Estimated by a model fitted to DFT

Calculations on the Co2B(110) (I4/mcm)/BeS(100) (F-43m) interface with estimated r²SCAN+rVV10 (remark: this method failed a lab check: work of separation) yield a work of separation of 2.53 J/m^2.

With estimated r²SCAN+rVV10, we obtain for the Ir(110) (Fm-3m)/Ca3SnO(100) (Pm-3m) interface (remark: this method failed a lab check: work of separation) a work of separation of 2.07 J/m^2.

Calculations on the Co2Si(001) (Pnma)/WC(10-10) (P-6m2) interface with estimated r²SCAN+rVV10 yield a work of separation of 3.94 J/m^2.

With estimated r²SCAN+rVV10, we obtain for the CdS(110) (F-43m)/CaPtO3(110) (Cmcm) interface a work of separation of 1.18 J/m^2.